Machine-learning estimates, not calculations

Crystal & Method & Remark & Interfacial work of separation [J m-2] \\
\hline
Pm-3m Pd3Sn(100) on P42/mnm V8N(100) & estimated r²SCAN+rVV10 & - & 4.75 \\
platinum(111)/Al-terminated lithium aluminate (101) & estimated r²SCAN+rVV10 & this method failed a lab check: a work of adhesion's change between two substrates & 1.45 \\
film of barium peroxide (001) on lithium oxide (111) & estimated r²SCAN+rVV10 & - & 0.41 \\
film of platinum digermanide (010) on strontium hafnate (101) & estimated r²SCAN+rVV10 & this method failed a lab check: work of separation & 1.18 \\
film of iron(II,III) oxide (110) on copper indium diselenide (110) & estimated r²SCAN+rVV10 & this method failed a lab check: work of separation & 1.07 \\
film of BaMoO₃(110) on InGaO₃(0001) & estimated r²SCAN+rVV10 & this method failed a lab check: work of separation & 2.06 \\
film of trititanium aluminide (0001) on CaMg₂As₂(0001) & estimated r²SCAN+rVV10 & this method failed a lab check: work of separation & 1.5 \\
film of Ru₅Si₃(100) on NbIr₃(100) & estimated r²SCAN+rVV10 & - & 5.5 \\
film of TiAlN₂(001) [rock salt (100)] on palladium sulfide (001) & estimated r²SCAN+rVV10 & this method failed a lab check: work of separation & 2.61 \\
film of rhodium(111) on titanium hydride (101) & estimated r²SCAN+rVV10 & - & 3.74 \\
film of strontium oxide (100) on sodium bromide (100) & estimated r²SCAN+rVV10 & - & 0.37 \\
Fm-3m YH2(110) on Pca21 ZrO2(210) & estimated r²SCAN+rVV10 & this method failed a lab check: work of separation & 1.77 \\